Estimates, from a fitted model

Columns: ML-estimated energy gap [eV]; ML-estimated hardness [GPa]
Cu2ZnSn0.6Ge0.4S4 | 1.69 3.45
Mg0.3Ni0.7GeN2 | 2.47 13.3
In0.9K0.1Se | 1.33 1.58
K2Ag2P2Se6 | 2.25 1.25
Cd4GeS6Co0.002Fe0.003 | 2.50 2.31
Tb1.6Dy2.4TiSe4O4 | 0.34 4.72
Mg8V3Ge2N13 | 2.94 11.2
Y1.969Sn0.031Te3 | 1.04 2.14
PAg(IO4)2 | 3.13 2.80
AlPbInO4 [No. 60] | 3.23 6.1
C0.85N0.15 | 2.74 31.0
Zn4.26GaSn0.74O7 | 3.08 6.4
Tl2ZnGeTe4 | 0.74 1.16
Al0.28Ga0.72N | 3.99 16.2
Ba2InSbO6 [No. 14] | 3.13 9.6
LuSn0.9Hg0.1NbO6 | 3.80 7.9
Ta3SeBr7 | 0.94 2.23
TlHg3As2F3 | 1.56 1.38
Cd0.58Hg0.42O [No. 186] | 2.07 2.82
TlCo5Cl11 | 3.62 1.39
Cs2KFeCl6 | 2.22 1.06
GaSiS | 1.99 3.50
HgGeN2 | 1.65 6.9
Nd0.5Eu1.5O3 | 3.77 7.5